compound & space group & case & theory & remark & result \\
\hline
orthorhombic LaNiGa & Pnma, no. 62 & - & ML-r2SCAN meta-GGA & - & formation energy per atom -0.6 eV per atom \\
orthorhombic samarium gallium garnet & Pca2_1, no. 29 & - & ML-r2SCAN meta-GGA & - & formation energy per atom -2.8 eV per atom \\
β-Al0.75In0.5Ga0.75O3/β-Al0.25Ga1.75O3 on β-Al0.5Ga1.5O3(001) & - & - & an ML model of a dielectric-dependent hybrid with spin–orbit coupling & this method failed a lab check & conduction band step from β-Al0.75In0.5Ga0.75O3 to β-Al0.25Ga1.75O3 0.2 eV \\
thallium bromide (110) [Pm-3m] deposited on iron diphosphide (010) [Pnnm] & - & - & ML-r2SCAN+rVV10 with HSE06 band edges & - & valence band step from FeP2 to TlBr -0.5 eV \\
RbAg3Br4 & I-42m & - & ML-r2SCAN+rVV10 & - & hole mass 1.0 mₑ \\
Ti5Te4/indium phosphide (001) Schottky contact & - & - & ML-r2SCAN meta-GGA & - & interfacial energy σ 0.1 J m-2 \\
Pt3Pb/c-BN(001) Schottky contact & - & - & ML-r2SCAN with HSE06 band edges & this method failed a lab check & electron Schottky barrier 3.5 eV \\
(11-20)-oriented rhombohedral MnInTe3AuSe3 surface & R3m, no. 160 & - & ML-r2SCAN meta-GGA & - & ΔE_NH3* (r2SCAN) -0.8 eV \\
amorphous Hf0.5Y0.5O1.5N0.17 on GaN & - & - & ML-r2SCAN with hybrid band edges & a learned potential made the glass; this method failed a lab check & conduction-band offset ΔE_c (Hf0.5Y0.5O1.5N0.17 relative to GaN) 1.5 eV \\
triclinic Ra32Cu8As7S24N & P-1, no. 2 & - & ML-r2SCAN meta-GGA & - & bulk modulus B_0 39 GPa \\
ScIr2 on InAlP2(001) & - & - & ML-r2SCAN meta-GGA & - & interfacial energy σ 0.1 J m-2 \\
film of largely disordered AuCd on a-HfO2, with 7 O/nm² at the interface & - & - & ML-r2SCAN meta-GGA & a learned potential made the glass & ideal work of separation with unrelaxed surfaces 3.5 J m-2 \\
vanadium(110) coating on silicon carbide (10−10) (4H structure) & - & - & ML-r2SCAN+rVV10 & this method failed a lab check & interfacial cleavage energy 4.5 J m-2 \\
AlxGa1−xN (x = 0.25)/indium nitride heterostructure, coherently strained to (10−10)-oriented ZnO & - & - & ML-HSE06 with spin–orbit coupling & this method failed a lab check & conduction band step from Al0.25Ga0.75N to InN -1.4 eV \\
(0001)-oriented rhombohedral Na4CeNp3N8 surface & R-3m, no. 166 & - & ML-r2SCAN meta-GGA & - & surface energy γ 0.7 J m-2 \\
hexagonal SnPb2F6 & P6_3/m, no. 176 & - & ML-r2SCAN meta-GGA & - & hole mass 3 mₑ \\
monoclinic Pb2GaF7 & P2_1/c, no. 14 & - & ML-r2SCAN meta-GGA & - & predicted band-gap energy 5.3 eV \\
orthorhombic IrAsSe & Pca2_1, no. 29 & - & ML-DFT-LDA & - & G-modulus 113 GPa \\
(11-20)-oriented trigonal CsScS2 surface & P3_121, no. 152 & - & ML-r2SCAN meta-GGA & - & E_vac − E_VBM 4.8 eV \\
film of BeNb on a-HfO2 & - & - & ML-r2SCAN meta-GGA & a learned potential made the glass & ideal work of separation with unrelaxed surfaces 3.1 J m-2 \\
YGa/gallium arsenide (001) Schottky contact & - & - & ML-r2SCAN with HSE06 band edges & this method failed a lab check & electron Schottky barrier 0.4 eV \\
orthorhombic Ti5NbPt6 & Cmmm, no. 65 & - & ML-r2SCAN meta-GGA & - & formation energy per atom -0.9 eV per atom \\
triclinic TlRe6Se8Cl3 & P-1, no. 2 & temperature: 300 & ML-r2SCAN+rVV10 & - & isotope-pure κ_ph at T = 300 K, averaged over directions (BTE, r2SCAN) 0.7 W/m·K \\
InxGa1−xAs (x = 0.5625)/In0.5625Ga0.4375As0.8125Sb0.1875 heterostructure, coherently strained to (001)-oriented InP & - & - & ML-HSE06 with spin–orbit coupling & this method failed a lab check & conduction band step from In0.5625Ga0.4375As to In0.5625Ga0.4375As0.8125Sb0.1875 0.0 eV \\